Machine-learning estimates, not calculations

GaP, diffusion of interstitial germanium, doubly positive by surrogate r²SCAN → migration barrier 1.36 eV
4H-SiC (space group P6₃mc), diffusion of interstitial sulfur, doubly negative by ML-estimated r²SCAN → migration barrier 1.57 eV
Ni, diffusion of the Ru_Ni-V_Ni complex by ML-r²SCAN → migration barrier 1.44 eV
CdTe (space group F-43m), Mo migration by the interstitial mechanism, zinc-blende, charge +3 by estimated HSE → migration barrier 1.25 eV
α-quartz GeO₂ (space group P3₁21), diffusion of interstitial carbon, doubly negative by ML-estimated HSE → migration barrier 2.04 eV
TiN (space group Fm-3m), Ca migration by the vacancy mechanism, rock-salt, on N's site, paired with a vacancy of N by surrogate r²SCAN → migration barrier 3.41 eV
Pt, diffusion of the Ag_Pt-V_Pt complex by ML-estimated r²SCAN → migration barrier 1.43 eV
ordered crystalline ZnGaInO₄ (space group P2/m), diffusion of interstitial iodine, triply positive by estimated r²SCAN → migration barrier 1.37 eV
Al (space group Fm-3m), Ba migration by the vacancy mechanism, fcc, on Al's site, paired with a vacancy of Al by ML-predicted r²SCAN → migration barrier 1.65 eV
ZnSe, diffusion of the Ta_Zn-V_Zn complex, singly positive by ML-predicted r²SCAN → migration barrier 1.74 eV
rhombohedral YOF (space group R-3m), diffusion of interstitial carbon, net charge 0 by surrogate HSE → migration barrier 1.69 eV
monoclinic ZrO₂ (space group P2₁/c), diffusion of interstitial silver, net charge 0 by estimated r²SCAN → migration barrier 1.96 eV